Sc-Hf-Mn compound ScHf2Mn2 (Pmn2_1)
functional: ML-DFT-r2SCAN
R(633 nm): 54.7 %

MgAmPO (R-3m)
functional: ML-DFT-r2SCAN
R(633 nm): 18.3 %

Ag-Ga compound Ag3Ga8 (Pm-3m)
functional: ML-DFT-r2SCAN
R(633 nm): 81.0 %

Ca3Ni2Rh2 (C2/m)
functional: ML-DFT-r2SCAN
R(633 nm): 52.6 %

La4IrPFe2 (P2/m)
functional: ML-r2SCAN+rVV10
R(633 nm): 47.7 %

Lu-Co-Ga compound Lu3CoGa5 (P-62m)
functional: ML-DFT-r2SCAN
R(633 nm): 53.2 %

Zr2TaGa4Pt (I4mm)
functional: ML-DFT-r2SCAN
R(633 nm): 52.5 %

Sc-Ca-Ru compound ScCaRu2 (Fm-3m)
functional: ML-DFT-r2SCAN
R(633 nm): 54.7 %

Ag3Lu3Li2Sr2Ge6 (P3m1)
functional: ML-DFT-r2SCAN
R(633 nm): 48.8 %

lanthanum copper zinc phosphide (La2Cu3ZnP4) (P-4m2)
functional: ML-DFT-r2SCAN
R(633 nm): 47.0 %

Th-Sc-Ru compound ThSc3Ru4 (R-3m)
functional: ML-DFT-r2SCAN
R(633 nm): 48.7 %

RuIr3 (P3m1)
functional: ML-DFT-r2SCAN
R(633 nm): 72.7 %

Ho-Pt compound HoPt7 (Fm-3m)
functional: ML-DFT-r2SCAN
R(633 nm): 71.1 %

Mg-Hf-Fe compound Mg14HfFe (P6_3/mmc)
functional: ML-DFT-r2SCAN
R(633 nm): 76.3 %

Ba-Pd-Cr compound BaPd6Cr (P4/mmm)
functional: ML-DFT-r2SCAN
R(633 nm): 53.7 %

Sr-Pt-Au compound Sr2Pt2Au (C2/c)
functional: ML-DFT-r2SCAN
R(633 nm): 46.0 %